1. AgCd2GaS4 [P21], at 300 K: ML-r2SCAN+rVV10 median speed (heat carriers) 1.7 km/s
2. CsErZnS3 [#63], for T = 300 K: ML-r2SCAN+rVV10 median speed (heat carriers) 1.8 km/s
3. ThFeO(AsO4) [#15], for T = 300 K: ML-r2SCAN+U median speed (heat carriers) 2.4 km/s
4. NaLiGeF6 [#149], for T = 300 K: ML-DFT (r2SCAN) median speed (heat carriers) 2.5 km/s